# Output of a DFT surrogate

C7H13NO2S2 (P2_1) was studied in ML-r2SCAN, quasi-harmonic to first order, where its αV/3 at 300 K (r2SCAN) equals 26 10⁻⁶/K.

LaAl0.5Sc0.5O3/AgNbO3 on Ba0.5Pb0.5Zr0.5Ge0.5O3(001) was studied in an ML model of a dielectric-dependent hybrid + spin-orbit coupling (remark: this method failed a lab check), where its CBM of AgNbO3 relative to LaAl0.5Sc0.5O3 equals -3.2 eV.